Machine-learning estimates, not calculations

Compound & Method & Work of separation [J/m²] \\
\hline
P6$_{3}$/mmc Be(0001) on top of P6$_{3}$/mmc AuSn(10$\bar{1}$0) & ML-predicted r2SCAN+rVV10 & 1.36 \\
P63/mmc YCuO2(11-22) on P63mc InN(11-20) & ML-predicted r2SCAN+rVV10 & 1.96 \\